compound  functional  remark  electron barrier [eV]
Pmmn TaNi3(100) on F-43m AlSb(111)B, fit 2  ML-r2SCAN+rVV10 with HSE06 band edges  this method failed a lab check  1.10